These calculated values have been blurred a little, so none is exact

approximate HSE06 gives the complex formed by a fluorine atom occupying an oxygen lattice site and a hafnium atom occupying an aluminum lattice site in α-Al2O3 (remark: some electrons of F_O–Hf_Al(-4) may be the host's own; some electrons of Hf_Al(-2) may be the host's own) a binding energy for F_O¹⁻ + Hf_Al²⁻ + e⁻ ⇌ (F_O–Hf_Al)⁴⁻ (isolated defects minus complex) of 2.43 eV. approximate r2SCAN gives gallium hopping between interstitial positions in La2O3 (P-3m1) (hexagonal, q = +1) an Em in the (0 0 1) plane of 2.23 eV. approximate HSE06 predicts that the complex formed by a carbon atom occupying an oxygen lattice site and a tungsten atom occupying a hafnium lattice site in HfZrO4 (Pc) (ordered alloy) (remark: some electrons of C_O–W_Hf(-5) may be the host's own; some electrons of W_Hf(-3) may be the host's own) has a binding energy for C_O²⁻ + W_Hf³⁻ ⇌ (C_O–W_Hf)⁵⁻ (isolated defects minus complex) of -0.69 eV. approximate HSE06 predicts that the complex formed by a boron-on-nitrogen antisite and a magnesium atom occupying a boron lattice site in hexagonal BN has a (0/1-) acceptor level above the valence band of 2.65 eV. approximate HSE06 gives the complex formed by an aluminum atom occupying a zirconium lattice site and a scandium atom occupying a zirconium lattice site in m-ZrO2 (remark: the host may rearrange around Al_Zr–Sc_Zr(0)) a binding energy for Al_Zr⁰ + Sc_Zr⁰ ⇌ (Al_Zr–Sc_Zr)⁰ (isolated defects minus complex) of 1.34 eV. approximate HSE06 predicts that the complex formed by a manganese atom occupying a gallium lattice site and a fluorine interstitial in α-GaN (remark: Mn_Ga–F_i can rearrange into a lower defect; F_i can rearrange into a lower defect) has a binding energy for Mn_Ga¹⁺ + F_i¹⁺ ⇌ (Mn_Ga–F_i)²⁺ (isolated defects minus complex) of 0.85 eV. approximate HSE06 gives the complex formed by a substitutional indium dopant and an oxygen interstitial in diamond cubic Si a binding energy for In_Si⁰ + O_i⁰ + h⁺ ⇌ (In_Si–O_i)¹⁺ (isolated defects minus complex) of 0.07 eV. approximate HSE06 gives the complex formed by an antimony atom occupying a tin lattice site and a zinc atom occupying a tin lattice site in cassiterite (SnO2) a (0/1-) acceptor level above the valence band of 0.89 eV.